Machine-learning estimates, not calculations

Calculations on the nearest-neighbour pair of a single F interstitial and one C atom in place of a host O atom in β-Ga2O3 (C2/m) with estimated HSE06 (remark: shallow levels aren't counted) yield a thermodynamic charge transition level (+1/0) from the valence band of 2.76 eV. Calculations on the Ta_Zr substitutional defect with one Ag atom in place of a host Zr atom as its nearest neighbour in m-ZrO2 with surrogate HSE06 (remark: shallow levels aren't counted) yield a location of ε(-1/-2) above the valence band edge of 1.73 eV. With ML-estimated HSE06, we obtain for Ti on the Al sublattice directly beside a single Li atom replacing Al in α-Al2O3 (remark: shallow levels aren't counted) a (-2/-3) level measured from the valence band maximum of 7.37 eV. Calculations on the 1NN complex of a single Be atom replacing Sn with substitutional Y on the Sn site in alpha-SnO (P4/nmm) with ML-estimated HSE06 (remark: shallow levels aren't counted) yield a +1/0 ionization level above the VBM of 0.29 eV. With ML-HSE06, we obtain for substitutional Y on the Si sublattice beside C substituting for Si in α-quartz SiO2 (remark: shallow levels aren't counted) an energy of the +2/+1 transition above the valence band top of 0.07 eV. Calculations on substitutional Mn on the Si site next to S at a site normally held by O in sinoite (Si2N2O) with ML-HSE06 (remark: shallow levels aren't counted) yield a transition level above valence band (0/-1) of 2.74 eV. With ML-estimated HSE06, we obtain for a complex of Sr substituting for Zr and an empty Zr lattice site at nearest-neighbour separation in HfZrO4 (Pc) (an ordered alloy) (remark: shallow levels aren't counted) a location of ε(0/-2) above the valence band edge of 1.49 eV. Calculations on C substituting for Sn adjacent to a single Ti atom replacing Sn in rutile SnO2 (P42/mnm) with ML-predicted HSE06 (remark: shallow levels aren't counted) yield a (+1/0) level measured from the valence band maximum of 0.85 eV. With surrogate HSE06, we obtain for Zr at a site normally held by Zn immediately neighbouring the W-on-Zn substitution in crystalline InGaZnO4, with Ga and Zn ordered in rows (remark: shallow levels aren't counted) a (+6/+5) level measured from the valence band maximum of 1.24 eV. Calculations on P on Mg's site next to Ti on Mg's site in MgO (Fm-3m) with ML-HSE06 (remark: shallow levels aren't counted) yield a +2/+1 level, VBM-referenced of 4.37 eV. Calculations on Ge at a site normally held by Mo paired with Be at a site normally held by Mo at nearest-neighbour distance in 2H-MoS2 with estimated HSE06 (remark: shallow levels aren't counted) yield a thermodynamic charge transition level (-2/-3) from the valence band of 1.21 eV. With ML-HSE06, we obtain for Ag on Ga's site next to a vacancy of Ga in zinc-blende GaAs (F-43m) (remark: shallow levels aren't counted) a ε(-1/-2) − E_V of 0.63 eV.